Rough figures, taken from calculations and perturbed at random

Formula; Case; Functional; Remark; Result
c-Si; nearest-neighbour configuration of Te occupying one Si site and one F atom in an interstitial position; approximate HSE06; -; ε(+1/0) above the valence band maximum 1.04 eV
germanium; nearest-neighbor pair of sulfur replacing a germanium atom and phosphorus substituting for germanium; approximate HSE06; at or just beyond a band edge in HSE06; transition level above valence band (+1/-1) 1.18 eV